Surrogate-model predictions

Formula  Theory  Remark  Work per unit area to separate the interface into two free surfaces [J/m^2]
cubic SrTl (111) with a cubic FeCo (110) overlayer  estimated r²SCAN+rVV10  -  2.08
ε-ZnO₂H₂ (010) with a body-centered tetragonal In (101) overlayer  estimated r²SCAN+rVV10  this method failed a lab check: work of separation  0.92